At the ML-r2SCAN+U level, CoCd2Tl3F9 (space group P-3m1) shows a hole mass of 8.4 m_e.
At the ML-HSE06 with spin-orbit coupling where it matters, averaged at 300 K, over all directions level, SnAl2Te (space group I-42d) shows a mean hole mass in HSE06 of 0.44 mₑ.
At the ML-r2SCAN+rVV10 level, Ga2Ca6Sb3AsS15 (space group Pnma) shows a hole mass of 2.43 m_e.
At the ML-r2SCAN+rVV10 level, SnCs2Se3 (space group C2/m) shows a hole mass of 2.64 m_e.
According to ML-r2SCAN+U, NbCoSr3O7 (space group P1) has a hole mass of 1.00 m_e.
At the ML-r2SCAN+rVV10 level, Ge16H14O5 (space group Im-3m) shows a hole mass of 0.99 m_e.
According to ML-r2SCAN+rVV10, Si2S5 (space group Cmcm) has a hole mass of 1.59 m_e.
At the ML model of a calculation of effective masses (r2SCAN on HSE06's structure, without spin-orbit coupling) level, CoAcS3 (space group Pnma) shows a mean hole mass of 0.84 mₑ.
At the ML-r2SCAN level, Y4O5I2 (space group P21) shows a hole mass of 1.59 m_e.
At the ML-r2SCAN level, KSr4Sc3O9 (space group Ama2) shows a hole mass of 2.92 m_e.
According to ML-HSE06 with spin-orbit coupling where it matters, averaged at 300 K, CsRbSiTe2Se (space group Fdd2) (carriers: both) has a mean hole mass in HSE06 of 1.96 mₑ.
At the ML-r2SCAN level, TlIO3 (thallous iodate) (space group R3m) shows a hole mass of 1.37 m_e.